Rough figures, taken from calculations and perturbed at random

Within approximate HSE06, Zr substituting for Ga paired with an O interstitial in β-Ga2O3 is found to have a binding energy at E_F = mid-gap of 0.39 eV. In on the Ga sublattice immediately neighbouring an interstitial N atom in wurtzite GaN (P63mc) was studied in approximate HSE06, where its binding energy at E_F = mid-gap equals -0.31 eV. Tin at a hafnium site beside sulfur at an oxygen site in monoclinic HfO2 was studied in approximate HSE06 (remark: a level of S_O–Sn_Hf may be missing), where its fixed-charge binding energy for S_O(+4) + Sn_Hf(0) → S_O–Sn_Hf(+4) equals 0.25 eV.